About these data: all values are estimated by a machine-learned model of the named method and are neither calculated nor measured. Some random noise has been added.

For the complex binding energy (sum of the two neutral formation energies minus that of the neutral pair) of the Sc_i defect with Se substituting for C as its nearest neighbour in diamond, estimated HSE06 yields about 1.9 eV.
Estimated dopant segregation energy (positive if the dopant prefers the semiconductor interior to every interface site) for YZn (relaxed from COD 1541248) on Si(001) with the C_Si substitutional defect at the interface (remark: an idealized interface) (estimated r2SCAN): -1.2 eV.
Question: For interstitial Sc attached to the vacancy-dopant cluster B3V in Si (Fd-3m), what is the attachment energy (one extra neutral interstitial joining a neutral cluster, positive if bound) in estimated HSE06? Answer: 4.2 eV.
Based on estimated r2SCAN+rVV10, the interfacial work of separation (both surfaces relaxed, impurity retained by the one that binds it more strongly) for an overlayer of Nb(110) on Mo2C(111) (ζ-Fe2N structure) with an amount of Mg equivalent to 0.31 ML at the buried interface (remark: this method has passed no lab check, and failed one on pairs that react) is estimated at 3.4 J/m².
For Zr at an interstitial site at the plane of contact between Ru (hcp) and Ge(110) (remark: an idealized interface), the minimum segregation energy (interface minus semiconductor interior, at the most favourable site) expected from estimated r2SCAN is about -2.69 eV.
For the interface between Cu(111) and baddeleyite-type HfO2(-111) containing 1/4 ML of Cl (remark: this method failed a lab check: a work of adhesion's change between two substrates), the estimated r2SCAN+rVV10 work of separation (relaxed separated slabs minus the joined interface, per unit area, with the impurity on its preferred side) is 0.4 J/m2.
For a single Hf interstitial with H at an interstitial site as its nearest neighbour in rutile GeO2 (remark: all defects neutral), the binding energy expected from estimated HSE06 is about -0.9 eV.
Estimated neutral-state binding energy for vanadium substituting for Ge paired with the Co interstitial at nearest-neighbour distance in SiGe, ordered as zinc blende (the real alloy is random) (estimated HSE06): 1.1 eV.
The table lists the estimated HSE06 pairing energy (isolated neutral defects minus neutral pair, positive if bound) for the 1NN complex of Y occupying one Sr site with substitutional Pd on the Sr site in SrTiO3 (I4/mcm) as 0.9 eV.
When N substituting for Se as a nearest neighbour of Mn substituting for W in WSe2 (P63/mmc) (remark: all defects neutral) is treated with estimated HSE06, the pairwise binding energy is 0.4 eV.
What does estimated r2SCAN+rVV10 give for the relaxed separation energy per unit area of Sc(0001) in contact with B-ended ZrB2(0001) (aluminium diboride structure) across an interface containing H at a dose of 8.2e14 cm^-2 (remark: this method has passed no lab check, and failed one on pairs that react)? 7.20 J/m².
Method: estimated r2SCAN; property: segregation energy (minimum dopant energy over interface sites minus its energy within the semiconductor); structure: the Ti_i defect located at the Si(111)/ScSi boundary (remark: an idealized interface); value: -1.5 eV.
Method: estimated r2SCAN; property: interfacial work of separation; structure: Mo(110) bonded to CrB-type NbB(010) with 9.6 C atoms per square nanometre in between (remark: not checked against measurements); value: 4.83 J/m2.
